I4/mmm WSi2(001) on Fd-3m ZnGa2O4(110) by ML-r2SCAN+rVV10 (remark: this method failed a lab check) → work of separation 2.3 J/m²
Pm-3m TmIn3(100) on Fddd Sc2Se3(001) by ML-r2SCAN+rVV10 (remark: this method failed a lab check) → work of separation 1.1 J/m²